Surrogate-model predictions

We ran ML-r2SCAN+rVV10 on P63/mmc SrIn2P2(0001) on R-3m BaGeF6(11-20) and found that its work of separation is 0.45 J/m².
We ran ML-r2SCAN+rVV10 on BaCO3(001) (Pnma) on a RbNdO2(0001) (R-3m) substrate and found that its work of separation is 0.69 J/m².